# ML estimates

## Ba2Ge6Bi2Ir6O17 [I4/mmm]
ML-HSE06 results
predicted bandgap energy: 0.10 eV

## Rb3CoCu10Rh2O11 [C2]
ML-r²SCAN+U results
formation energy: -0.89 eV/atom

## SmHS [P63/mmc], interstitial samarium (Sm_i) diffusion, ion charge: 2, path: the easiest
ML-HSE06 on a learned potential's paths results
migration barrier E_m: 1.56 eV

## amorphous Y46Si34Ta20 oxynitride with 21% N
an ML model of a learned potential results
mass density ρ_m: 5.18 g/cm3

## a-Hf0.44Zr0.42Mg0.14O1.86
ML-r²SCAN+rVV10 results
remark: a learned potential made the glass
Young's modulus of elasticity: 142 GPa

## Ta3NbCr [C2/m]
ML-r2SCAN results
bulk modulus K: 191 GPa

## CsAs [P212121], (101) surface
ML-r2SCAN results
ionization potential: 1.62 eV

## Gd3Mg4Sc3Ga2 [Immm], (103) surface
an ML model of the study of adsorption in HSE06+D4 (starting from r²SCAN's structures) results
ΔE_ads of S (HSE06-D4): -3.83 eV

## Li2Zn3Ti5O3C5F2 [P4/mmm]
ML-r2SCAN results
predicted bandgap energy: 0.00 eV

## melt-quenched amorphous SiTaAlOxNy (Si:Ta:Al = 76:16:8, O:N = 93:7)
ML-r2SCAN results
remark: a learned potential made the glass
predicted electronic band gap taking tail states into account: 3.19 eV

## InGaAs2/Ho0.7Si0.3O1.2N0.3 interface
ML-r²SCAN with hybrid band edges results
remark: a learned potential made the glass; this method failed a lab check; 4f levels left out
CBM of Ho0.7Si0.3O1.2N0.3 relative to InGaAs2: 2.81 eV

## Na2OMnF8 [Cmmm]
ML-HSE06 results
predicted bandgap energy: 2.72 eV

## SrCo4O8 [C2/m]
ML-r²SCAN+U results
electron effective mass m*: 8.0 m₀

## Mg4ZnO5 [C2/m], Li on Mg's site, in the growth that favours it most
ML-r²SCAN with HSE06 band edges results
remark: further charges may be stable
formation energy with the Fermi level at midgap: -0.59 eV

## tetragonal BaS3(100) on a rhombohedral CaPtF6(01-12) substrate
ML-r²SCAN+rVV10 with HSE06 band edges results
VBM of BaS3 relative to CaPtF6: 3.04 eV

## Ga7AlAs8 [F-43m], cobalt incorporated on the gallium sublattice (Co_Ga)
ML-HSE06 results
remark: further charges may be stable
donor level (+1/0) above E_v: 0.01 eV

## Y2Ni2Si3 [Cmcm], (1 3 0)-oriented surface
ML-r2SCAN results
surface formation energy: 1.47 J/m²

## BaTi5O11 [P21/c], Ta on Ti's site, in the growth that favours it most
ML-r²SCAN with HSE06 band edges results
remark: further charges may be stable
formation energy with the Fermi level at midgap: -1.45 eV

## Pt2TaGa [P63/mmc]
ML-r2SCAN results
formation energy: -0.68 eV/atom

## Sb(01-12)/1L-WS2 junction
ML-r²SCAN+rVV10 results
W_ad (unrelaxed): 0.35 J/m²

## CaRu2O5 [Pnma]
ML-r2SCAN results
formation energy: -1.69 eV/atom

## Mn3Sn5 [Cmcm], (1 1 1)-oriented surface
ML-r2SCAN results
surface formation energy: 0.64 J/m²

## Zr2RhCu3 [R-3m]
ML-r2SCAN results
Drude plasma energy ħΩ_p: 4.13 eV

## Ba4P2O [I4/mmm]
ML-r²SCAN+rVV10 results
electron effective mass m*: 0.31 m₀